Crystal; Space group; Functional; Estimated band gap [eV]
MgTiO3; Cmme; ML-DD-RSH-CAM; 7.29
Ba3OSeS; P2_1/m, No. 11; ML-HSE06 hybrid DFT; 2.93